- Ga4PdRu2Sr (R-3m): ML-DFT (r2SCAN) interband ε2 (3 eV) 9.3
- SnCu3In3Li (P6_3mc): ML-DFT (r2SCAN) interband ε2 (3 eV) 10.0
- Sr4V3GaTc2Sn (C2/m): ML-DFT (r2SCAN) interband ε2 (3 eV) 12.7
- Ga2NiSr (Pnma): ML-DFT (r2SCAN) interband ε2 (3 eV) 11.6
- Pd3AlP2 (P6_3/mmc): ML-DFT (r2SCAN) interband ε2 (3 eV) 10.9
- CuNi14Mo (P4/mmm): ML-DFT (r2SCAN) interband ε2 (3 eV) 14.2
- AgW4B (P4/mcc): ML-DFT (r2SCAN) interband ε2 (3 eV) 19.1
- Ga2NiNb6 (P-62m): ML-DFT (r2SCAN) interband ε2 (3 eV) 19.6
- Ca7YGa4Ir12 (P63/mmc): ML-DFT (r2SCAN) interband ε2 (3 eV) 10.3
- Ta4N5 (I4/m): ML-DFT (r2SCAN) interband ε2 (3 eV) 7.41
- Sr2Pd4O3Ga (P-4m2): ML-DFT (r2SCAN) interband ε2 (3 eV) 6.85
- AuCu4Zn7La4 (F-43m): ML-DFT (r2SCAN) interband ε2 (3 eV) 9.2
- Zn8Mn (I4/mmm): ML-DFT (r2SCAN) interband ε2 (3 eV) 14.2
- ScAu6Cu5 (P2/m): ML-DFT (r2SCAN) interband ε2 (3 eV) 9.9
- Ga3Ni4Hf2 (Cmce): ML-DFT (r2SCAN) interband ε2 (3 eV) 13.0
- Ni7ZnBa2 (P-4m2): ML-DFT (r2SCAN) interband ε2 (3 eV) 10.3